Estimates for ideal, clean interfaces

crystal  theory  remark  work of separation [J/m²]
orthorhombic Rh2O3(001) on top of cubic Na2Te(110)  ML-estimated r2SCAN+rVV10  -  1.67
I41/amd TiO2(112) on Cmc21 Rb2Se3(010)  ML-estimated r2SCAN+rVV10  -  0.51
orthorhombic AlGaN2(100) [wurtzite (11-20)] on top of rhombohedral NaNO3(10-11)  ML-estimated r2SCAN+rVV10  -  0.77
P21/c MoO2(010) on R-3c IrF3(0001)  ML-estimated r2SCAN+rVV10  this method failed a lab check: work of separation  1.5